ML-r2SCAN+rVV10 with HSE06 band edges predicts that substitutional iron on the gallium site in gallium aluminum antimonide (Ga$_7$AlSb$_8$) (space group F-43m, #216) (remark: further charges may be stable) has a transition level above valence band (0/-1) of 0.3 eV. ML-r2SCAN+D3 predicts that glassy Sb$_8$Te$_{11}$S$_{81}$ (remark: a learned potential made the glass) has a formation energy of 0.0 eV/atom. ML-r2SCAN meta-GGA gives cesium potassium sulfide (Cs$_2$K$_{12}$S$_7$) (space group P-6, #174) a bulk modulus of 20 GPa. ML-GGA-PBEsol gives Ti$_4$GaSiC$_2$ (space group P-6m2, #187) a shear modulus of 122 GPa. ML-r2SCAN with HSE06's shift gives glassy In$_{12}$Ge$_{25}$Te$_{63}$ (remark: a learned potential made the glass; this method failed a lab check) a predicted Tauc gap of 0.5 eV. ML-r2SCAN+rVV10 predicts that glassy 55Y$_2$O$_3$·45HfO$_2$ (remark: a learned potential made the glass) has a Young's modulus of 122 GPa. ML-r2SCAN+U predicts that rubidium nickel platinum fluoride (Rb$_2$Ni$_4$PtF$_{14}$) (space group P2$_1$/m, #11) has a mean electron mass of 9 m_e. ML-r2SCAN meta-GGA gives Li2Al2SiS6 (space group Cc) a static permittivity of 7. ML-RPBE gives the (001) surface of Mn3Se2 (space group P21/m) an adsorption energy of H by RPBE of 0.7 eV. ML-r2SCAN+rVV10 gives glassy 83SiO$_2$·9.9Y$_2$O$_3$·7P$_2$O$_5$ (remark: a learned potential made the glass) a formation energy of -3.0 eV/atom. ML-r2SCAN+rVV10 gives Nb$_2$Te$_6$I (2L) (remark: this method failed a lab check) a work of separation of 0.31 J/m². ML-r2SCAN+rVV10, from the Fermi surface predicts that Ag3BrCl3 (space group P21/m) has a mean plasma frequency of 2.0 eV. ML-r2SCAN with HSE06 band edges gives Sc2Pt on GaN(10-10) (remark: this method failed a lab check) an electron barrier of 0.8 eV. ML-r2SCAN+rVV10 with HSE06 band edges predicts that a Na (100) contact on Sb$_2$S$_3$ (100) (remark: this method failed a lab check) has an electron barrier of 0.2 eV. ML-r2SCAN meta-GGA gives InAgF4 (space group I4/mcm) a hole mass of 12 m_e. ML-r2SCAN meta-GGA gives YMg3AsP2 (space group P3m1) (at 300 K) an isotopically pure lattice thermal conductivity of 5 W/(m K).